According to ML-r2SCAN, a neutral Bi vacancy in SmBi2 in P6/mmm (Bi-rich) has an energy of formation of 0.43 eV.

At the ML-r2SCAN level, a neutral V_Sc center in Th3Sc2N4 in Immm (Sc-rich) shows an energy of formation of 2.80 eV.

According to ML-r2SCAN, a neutral V_Be center in Be4Al in I4/m (Be-rich) has an energy of formation of 0.29 eV.

At the ML-HSE06 level, a neutral O vacancy in PoTe15O48 in R-3 (O-rich) shows an energy of formation of 1.58 eV.

At the ML-r2SCAN level, a neutral Vac_O center in PrV2O6(IO3) in Pbcm (O-rich) shows an energy of formation of 1.64 eV.

At the ML-r2SCAN level, a neutral Vac_Ru center in V4RuIr3 in Pmma (Ru-rich) shows an energy of formation of 2.45 eV.

According to ML-r2SCAN, a neutral V_Lu center in Ti4LuCu3 in P4/mmm (Lu-rich) has an energy of formation of 2.59 eV.

According to ML-r2SCAN, a neutral V_Se center in CaOsSe3 in C2 (Se-rich) has an energy of formation of 2.30 eV.

At the ML-r2SCAN level, a neutral O vacancy in InTi6O4N4 in P-6m2 (O-rich) shows an energy of formation of 4.95 eV.

According to ML-r2SCAN, a neutral V_Ru center in Ti5Ga4Ru6 in Fm-3m (Ru-rich) has an energy of formation of 1.43 eV.

According to ML-r2SCAN, a neutral V_N center in Li24Zr15N28 in P3 (N-rich) has an energy of formation of 3.70 eV.

According to ML-r2SCAN, a neutral V_O center in barium tetraborate in Pmn21 (O-rich) has an energy of formation of 6.68 eV.

At the ML-r2SCAN level, a neutral O vacancy in Ba4Ra6Y5Nb5O30 in Fm-3m (O-rich) shows an energy of formation of 6.21 eV.

At the ML-r2SCAN level, a neutral V_P center in EuCo8P5 in Pmmn (P-rich) shows an energy of formation of 3.14 eV.

At the ML-r2SCAN level, a neutral O vacancy in CaNi2O3 in Immm (O-rich) shows an energy of formation of 4.34 eV.

At the ML-r2SCAN level, a neutral V_O center in barium gallate in Fd-3m (O-rich) shows an energy of formation of 4.56 eV.